ML estimates for real and hypothetical materials (not simulated directly).

ML-r²SCAN gives a-Si₀.₄₉La₀.₃₂Sc₀.₁₉O₁.₀₆₂N₀.₄₅₅ (remark: a learned potential made the glass) a predicted band gap including tail states of 3.2 eV.
ML-r²SCAN+D3 predicts that amorphous Si13As55Se32 (remark: a learned potential made the glass) has a predicted energy gap excluding band tails of 1.6 eV.
ML-r²SCAN gives amorphous 62SiO₂·34SrO·4TiO₂ (remark: a learned potential made the glass) a predicted band gap including tail states of 3.6 eV.
ML-r²SCAN+D3 predicts that amorphous Si13S87 (remark: a learned potential made the glass) has a predicted energy gap excluding band tails of 2.6 eV.
ML-HSE gives a-Ga₁₇Ge₂₁As₂₇Te₂₅Se₁₀ (remark: a learned potential made the glass) a predicted energy gap excluding band tails of 1.6 eV.
ML-r²SCAN+D3 predicts that amorphous Si18Ga19Te27Se36 (remark: a learned potential made the glass) has a predicted energy gap excluding band tails of 1.6 eV.
ML-HSE predicts that amorphous Sb18As11S71 (remark: a learned potential made the glass) has a predicted energy gap excluding band tails of 2.2 eV.
ML-r²SCAN predicts that amorphous 61SiO₂·25TiO₂·14MgO (remark: a learned potential made the glass) has a predicted band gap including tail states of 3.1 eV.